Machine-learning estimates, not calculations

| compound | functional | remark | work of separation [J/m²] |
|---|---|---|---|
| P63/mmc Tc(10-11) on Fm-3m Co2MnSi(110) | estimated r2SCAN+rVV10 | - | 4.9 |
| tetragonal NbTe4(100) on body-centered tetragonal In(110) | estimated r2SCAN+rVV10 | - | 0.6 |
| hexagonal LaCu2(10-11) on cubic BeSe(110) | estimated r2SCAN+rVV10 | this method failed a lab check: work of separation | 1.1 |
| scheelite-type CaMoO4(112)/Ru(0001) interface | estimated r2SCAN+rVV10 | this method failed a lab check: a work of adhesion's change between two substrates | 1 |
| Sr(111) on ZrO2(101) (tetragonal zirconia structure) | estimated r2SCAN+rVV10 | this method failed a lab check: a work of adhesion's change between two substrates | 0.9 |
| hexagonal VP(10-10) on loellingite FeAs2(101) | estimated r2SCAN+rVV10 | this method failed a lab check: work of separation | 2.6 |
| TiSi2-type RuAl2(101) on tetragonal LaCuOSe(101) | estimated r2SCAN+rVV10 | - | 1.4 |
| R-3c GaF3(10-14) on Pnma P2O5(100) | estimated r2SCAN+rVV10 | - | 0.6 |
| pseudobrookite-type Ta3N5(110)/Ca(111) interface | estimated r2SCAN+rVV10 | this method failed its lab check | 1.9 |
| orthorhombic Pd2B(110) on rhombohedral CaPdF6(01-12) | estimated r2SCAN+rVV10 | this method failed a lab check: work of separation | 1.1 |
| fcc Au(111) on SnSe(111) (Cmcm) | estimated r2SCAN+rVV10 | this method failed a lab check: work of separation | 1 |
| Sn-terminated 211 MAX-type Ti2SnC(0001)/CuZn(110) interface | estimated r2SCAN+rVV10 | this method has passed no lab check, and failed one on pairs that react | 1.9 |
| cubic Nb3Sn(110) on α-Ti3AlC2(0001) | estimated r2SCAN+rVV10 | - | 4 |
| rock salt-type TaC(001)/Al(111) interface | estimated r2SCAN+rVV10 | this method has passed no lab check, and failed one on pairs that react | 1.8 |
| I4/mmm Cs2HgO2(001) on F-43m ZnTe(100) | estimated r2SCAN+rVV10 | - | 0.5 |
| CsCl-type TmTl(110) on cuprite Cu2O(110) | estimated r2SCAN+rVV10 | this method failed a lab check: work of separation | 3.2 |
| bcc Li(110) on hexagonal Hf(10-10) | estimated r2SCAN+rVV10 | - | 1.8 |
| orthorhombic Cu2GeTe3(121) on cubic LaRu2(111) | estimated r2SCAN+rVV10 | - | 2.5 |
| cubic TbHg(110) on rhombohedral SrSn2As2(0001) | estimated r2SCAN+rVV10 | - | 1.2 |
| cubic ScAl3(100) on monoclinic CoGe(001) | estimated r2SCAN+rVV10 | - | 3.9 |
| N-terminated ε-Fe2N-type Ta2N(0001)/Li(110) interface | estimated r2SCAN+rVV10 | this method has passed no lab check, and failed one on pairs that react | 2.8 |
| I4/mcm Mo5Si3(110) on P213 OsSi(110) | estimated r2SCAN+rVV10 | this method failed a lab check: work of separation | 5 |
| tetragonal YSi2(001) on tetragonal ThOTe(001) | estimated r2SCAN+rVV10 | this method failed a lab check: work of separation | 0.7 |
| cubic ZrRu(100) on bcc Li(100) | estimated r2SCAN+rVV10 | - | 2.5 |